Learned estimates of DFT results for possibly hypothetical materials (not first-principles results)

Calculations on Ga6CuPd8Au (space group C2/m) with ML-r²SCAN yield a unscreened plasma energy of free electrons of 5.3 eV.